Wherever a method is named below, the value is a machine-learned estimate of what it would give, not a calculation or measurement. Some random noise has been added.

Property: pair binding strength (energy by which the neutral pair lies below its separate neutral constituents); system: interstitial B and one Pt atom in an interstitial position in adjacent positions in the SiGe, ordered as zinc blende (the real alloy is random) lattice; ML-HSE06 value: 1.28 eV.
The ML-HSE06 interstitial binding energy (relative to the existing neutral cluster and a distant neutral interstitial, positive if bound) for the defect in Si made by adding the Nb_i defect to a dopant-vacancy complex of composition P3V is 2.49 eV.
We report the ML-r2SCAN work of adhesion (energy per area to part the interface into relaxed surfaces, leaving the impurity where the energy is lower) for CoAl(110) deposited over 1.2e15 C atoms per square centimetre on TiC(001) (rock salt structure) (remark: not checked against measurements) as 2.6 J/m2.
System: Au at an interstitial site located at the Si(110)/Ti3Ir (relaxed from COD 1537950) boundary (remark: an idealized interface); functional: ML-r2SCAN; interface segregation energy (lowest-energy interface site minus semiconductor bulk site): -2.1 eV.
Note that the ML-r2SCAN segregation energy (energy change on moving the dopant from inside the semiconductor to its most stable interface site) for the Ta_i defect at the buried interface of TaIr3 (relaxed from COD 1538001)-covered Si(110) (remark: an idealized interface) is -2.50 eV.
Here the defect-defect binding energy for Nb at an interstitial site and the Pt_i defect side by side in SiGe, ordered as zinc blende (the real alloy is random) (remark: all defects neutral) is given by ML-HSE06 as 0.89 eV.
For Te at a site normally held by O and a single As atom replacing O in adjacent positions in the GeO2 (P3121) lattice (remark: all defects neutral), we find the ML-HSE06 pair binding energy to be 1.17 eV.
In the case of the Au_i defect taken up by the Sn vacancy in SnO (P4/nmm) (remark: all defects neutral), the binding energy from ML-HSE06 is 1.3 eV.
For a single vanadium interstitial directly beside Si at a site normally held by Ge in Ge (Fd-3m), the ML-HSE06 defect binding energy (pair and separate parts all uncharged, positive means bound) is 0.34 eV.
ML-r2SCAN puts the relaxed work of separation for Ag(111)/SrO-ended SrTiO3(001) (cubic perovskite structure) with 5.5e14 Ti atoms per square centimetre between film and substrate (remark: not checked against measurements) at 2.0 J/m².
The table lists the ML-HSE06 binding energy (neutral pair relative to its separate neutral parts, positive if bound) for a complex of one Mn atom in an interstitial position and interstitial Co at nearest-neighbour separation in germanium as 1.3 eV.
Turning to substitutional Au on the Ge site as a nearest neighbour of the Ta_i defect in GeO2 (P3121), the ML-HSE06 binding energy (separated minus paired, all defects neutral) amounts to about 6.43 eV.
ML-r2SCAN puts the interfacial segregation energy (energy at the preferred interface site, taking the semiconductor interior as zero) for a single H interstitial at the junction of amorphous ScTaO4 and Si(001) (remark: an idealized interface; a learned potential made the glass) at -0.8 eV.
Property: relaxed separation work (lower of the values for leaving the impurity on the film or on the substrate); system: an interface holding H at an areal density of 9.0 nm^-2 between Cu(111) and LiF(110) (rock salt structure) (remark: this method failed a lab check: a work of adhesion's change between two substrates); ML-r2SCAN+rVV10 value: 0.4 J/m².
